- iron(II) molybdate (FeMoO₄) (No. 2), (13̄0) surface plane: ML-RPBE ΔE_N (RPBE) 1.55 eV
- ScPd₂Cu (No. 123), (110) surface plane: ML-RPBE ΔE_N (RPBE) 0.33 eV